Estimates, from a fitted model

# ML-estimated average volume per atom [Å³]; ML-estimated ΔH_f [eV/atom]; ML-estimated θ_D [K]
Br6Hg6P4Te (space group P213) | 27.6 -0.41 130
AuGaRh | 14.95 -0.41 240
Ag2MgZr2O14 | 15.17 -1.42 340
Ga3Ge2NiY3 | 19.16 -0.81 330
H29V12 | 6.31 -0.15 670
Mo4O2S | 13.54 -0.93 340
AsBaBi2O11 | 16.89 -1.16 240
CdCsNdSe3 | 32.2 -1.56 160
Cs5Hg6(FeO2)11 | 17.11 -1.38 240
H6C6F | 9.54 -0.12 280
HgHBrO | 17.90 -0.68 140
Fe4GeK12O22P4 (space group P21/c) | 15.75 -2.25 350
Ag2H12C3S3Br2As6 (space group P2/c) | 15.95 -0.10 180
Cs3Mn2O36P12Ti2 | 14.11 -2.57 440
Ag2I3Rb | 37.7 -0.78 95
TiFeLa0.6Sm0.4SrO6 | 12.20 -3.10 500
Ba2CaO6Sc2 | 15.44 -3.50 420
B2Co5Tm2 | 12.26 -0.47 400
potassium tetrachloromanganate(II) (K2MnCl4) (space group I4/mmm) | 27.5 -2.00 240
Ti3Fe | 15.39 -0.14 400
ZnH4Cl2O2 | 13.41 -1.19 260
Cu3F4H12Mo2N2O10 | 9.99 -1.20 320
CsNaO | 21.7 -1.33 200
AsF6O2 | 14.48 -1.44 190